Neural-network predictions for real and hypothetical materials:

[ML-r2SCAN+rVV10] β-ZrNBr, at 300 kelvin: C_v-weighted anharmonic phonon linewidth as % of frequency = 1.0
[ML-r2SCAN + SOC] K10Hf5I12Br8Cl10 in P4/nmm, #129: r2SCAN E_g w/ SOC = 2.5 eV
[ML-r²SCAN] SrCoNiP2 in I-4m2, #119: C11 = 198 GPa
[ML-r²SCAN] B2O3 in Ia-3, #206: bulk modulus (K) = 15 GPa
[ML-r²SCAN] Zr6Re3CN2 in P-1, #2: cohesive energy including spin-orbit coupling = 7.0 eV/atom
[ML-HSE] As2O3 in Iba2, #45: optical index n = 1.8
[ML-r²SCAN] Zn2PdF6 in C2/c, #15: electron DOS mass m_de = 11 mₑ
[ML-r²SCAN] K3NbF8 in P63mc, #186: maximum shear piezoelectric coefficient d = 11 pC/N
[ML-r2SCAN+rVV10] Cu(O2)Cl3 in P42/m, #84: estimated bandgap volume deformation potential α_V = 0.2 eV
[ML-r²SCAN] Y2Fe2Ge3 in C2/m, #12: DOS at the Fermi level = 0.44 per eV per atom
[ML-r²SCAN] ScCu6As in I-4m2, #119: C44 = 51 GPa
[ML-r²SCAN] Tb6Th3Al2Se12 in P2/m, #10: ZPE = 24 meV/atom
[ML-r²SCAN] PdSiSb in P21/c, #14: characteristic Debye temperature Θ = 336 K
[ML-r²SCAN] Mg3Zn3CdSn9O16 in Cmcm, #63: C33 = 139 GPa
[ML-r2SCAN with HSE06 band edges] GaF3 in Cmcm, #63, gallium interstitial, at the chemical potential limit most favorable to the defect (remark: further charges may be stable): formation energy in the 0 charge state with the Fermi level at the valence band maximum = 3.6 eV
[ML-r²SCAN] Sc3Ga2 in P4/mbm, #127, neutral missing scandium atom, in the scandium-rich limit: formation energy of the unrelaxed defect = 2.9 eV